Predictions of a model fitted to DFT for possibly hypothetical materials (not first-principles results)

According to ML-DFT (r2SCAN), SiO2/HfO2 (amorphous, oxide dipole layer with Tb/Nd = 75/25) (remark: a learned potential made the glass; this method failed a lab check; the HfO2 is largely crystalline) has a ΔVT of -0.461 V.
According to ML-hybrid DFT (HSE06), BiSbO2S [C2/m] has an estimated E_gap of 2.05 eV.
At the ML-r2SCAN+rVV10 level, cubic HfRh3C [#221] shows an estimated E_gap of 0.00 eV.
According to ML-r2SCAN+rVV10 with HSE06 band edges, Zn vacancy in MgZnO2 [Pmn21] (in the growth that favours it most) (remark: further charges may be stable) has a midgap formation energy of 3.77 eV.
According to ML-r2SCAN+rVV10, SnSe3 in bilayer form (remark: this method failed a lab check) has a work of separation W_sep of 0.295 J/m2.
According to an ML model of a dielectric-dependent hybrid with spin–orbit coupling, the BaTiO3/CaZrO3 heterojunction, pseudomorphic on KTaO3(001) (remark: this method failed a lab check) has a ΔEv (BaTiO3 relative to CaZrO3) of 0.76 eV.
At the ML-DFT (r2SCAN) level, Au3W on amorphous Al2O3 (remark: a learned potential made the glass; this method failed a lab check) shows an effective workfunction Φ_eff of 4.72 eV.
At the ML-DFT (r2SCAN) level, the Ce–Se antisite pair in cubic Tl5CeSe4 [#225] (charge: 0) shows an E_f (close antisite pair) of 5.25 eV.